Machine-learning estimates, not calculations

Cmcm SrSn(010) on Cmcm YSi(001) by ML-r²SCAN+rVV10 → ideal work of separation 1.21 J/m^2
orthorhombic Sr3GeO(100) with a tetragonal CuInSe2(110) overlayer by ML-r²SCAN+rVV10 → ideal work of separation 1.27 J/m^2
I4/m Zr5Te4(100) on Fm-3m KH(110) by ML-r²SCAN+rVV10 (remark: this method failed a lab check: work of separation) → ideal work of separation 0.66 J/m^2
I4/mmm In(001) on F-43m GaN(110) by ML-r²SCAN+rVV10 (remark: this method failed a lab check: work of separation) → ideal work of separation 1.35 J/m^2
cubic Laves phase PrPt2(111) with a hexagonal La10Si8O3(10-10) overlayer by ML-r²SCAN+rVV10 → ideal work of separation 2.61 J/m^2
rhombohedral LiPb(11-20) with a rock-salt HoS(100) overlayer by ML-r²SCAN+rVV10 → ideal work of separation 0.87 J/m^2
Ce(111)/wurtzite-structured BeO(10−10) stack by ML-r²SCAN+rVV10 (remark: this method failed a lab check: a work of adhesion's change between two substrates) → ideal work of separation 1.01 J/m^2
cubic InAs(110) with a hexagonal VB2(10-12) overlayer by ML-r²SCAN+rVV10 (remark: this method failed a lab check: work of separation) → ideal work of separation 2.3 J/m^2
P63/mmc Ru(0001) on Pn-3m Ag2O(110) by ML-r²SCAN+rVV10 (remark: this method failed a lab check: work of separation) → ideal work of separation 3.14 J/m^2
rhombohedral B(01-12) with a c-BN(100) overlayer by ML-r²SCAN+rVV10 → ideal work of separation 3.55 J/m^2
fcc Rh(100) with a cubic YSb(100) overlayer by ML-r²SCAN+rVV10 → ideal work of separation 3.01 J/m^2
hexagonal Re(10-10) with a tetragonal MnGa(001) overlayer by ML-r²SCAN+rVV10 → ideal work of separation 4.61 J/m^2
Pt(111)/B-terminated aluminium diboride-structured MgB2(0001) stack by ML-r²SCAN+rVV10 (remark: this method has passed no lab check, and failed one on pairs that react) → ideal work of separation 4.28 J/m^2
MAX-phase V2GaC(0001) with a hexagonal Mg(10-10) overlayer by ML-r²SCAN+rVV10 → ideal work of separation 2.83 J/m^2
cubic CaTe(100) with a SiO2(001) [P4_12_12] overlayer by ML-r²SCAN+rVV10 → ideal work of separation 1.11 J/m^2
P6/mmm AlB2(0001) on Fm-3m LiCl(100) by ML-r²SCAN+rVV10 (remark: this method failed a lab check: work of separation) → ideal work of separation 0.22 J/m^2
Sr(111)/MnP-structured PdSi(011) stack by ML-r²SCAN+rVV10 (remark: this method has passed no lab check, and failed one on pairs that react) → ideal work of separation 2.32 J/m^2
L21 Co2FeAl(100) with a tetragonal Hf3Si2(110) overlayer by ML-r²SCAN+rVV10 → ideal work of separation 4.8 J/m^2
orthorhombic SiS2(010) with a monoclinic InTaO4(110) overlayer by ML-r²SCAN+rVV10 → ideal work of separation 0.35 J/m^2
cubic NbRuSb(100) with a SiC(100) [F-43m] overlayer by ML-r²SCAN+rVV10 → ideal work of separation 4.29 J/m^2
Fm-3m LaBi(100) on C2/m CuNbO3(110) by ML-r²SCAN+rVV10 (remark: this method failed a lab check: work of separation) → ideal work of separation 1.23 J/m^2
AlB2-type ThNi2(0001) with a FeB-type ZrGe(010) overlayer by ML-r²SCAN+rVV10 → ideal work of separation 3.83 J/m^2
Al(001)/γ-LiAlO2-structured LiAlO2(100) stack by ML-r²SCAN+rVV10 (remark: this method failed a lab check: a work of adhesion's change between two substrates) → ideal work of separation 0.37 J/m^2
tetragonal BiOF(001) with a monoclinic Ni3Sn4(100) overlayer by ML-r²SCAN+rVV10 (remark: this method failed a lab check: work of separation) → ideal work of separation 0.78 J/m^2